Source of all values: a machine-learned model estimating the named method's output, not calculations or measurements. Some random noise has been added.

The pair binding energy (neutral charge states, negative if unbound) that surrogate HSE06 assigns to Au on the Be sublattice next to the Be vacancy in BeO is 3.5 eV.
What does surrogate HSE06 give for the neutral binding energy (referenced to the two isolated neutral defects, positive if pairing is favoured) of a vacancy on the Zn sublattice and the W interstitial side by side in InGaZnO4? 8.25 eV.
Property: dopant segregation energy (positive if the dopant prefers the semiconductor interior to every interface site); system: the amorphous Si0.7Ge0.3O2/Si(001) interface with the As_Si substitutional defect (remark: an idealized interface; a learned potential made the glass); surrogate r2SCAN value: -0.5 eV.
For a system consisting of Ni(111)/rock salt-type TaN(001) with F impurities at 1.2e15 cm⁻² between film and substrate (remark: this method has passed no lab check, and failed one on pairs that react), the surrogate r2SCAN+rVV10 interfacial work of separation (both surfaces relaxed, impurity retained by the one that binds it more strongly) is 1.1 J/m².
The surrogate r2SCAN interfacial segregation energy for As on a host lattice site at the interface that Ge(001) forms with Y5Si3 (remark: an idealized interface) is -1.7 eV.
